Machine-learning estimates, not calculations

ML-predicted HSE06 hybrid DFT run on bixbyite scandium(III) oxide, vacancy-mediated C diffusion on the O sublattice, q = 0 finished: migration barrier = 2.05 eV
estimated HSE06 hybrid DFT run on 4H-carborundum, vacancy-mediated F diffusion on the Si sublattice, q = -1 finished: migration barrier = 6.36 eV
estimated r2SCAN meta-GGA run on monoclinic zirconium oxide, Na hopping between interstitial positions, q = +1 finished: migration barrier = 2.03 eV